β-Ga2O3(001) with a Pd3Sn overlayer was studied in ML-DFT (r2SCAN), where its interfacial energy equals 1.71 J m⁻².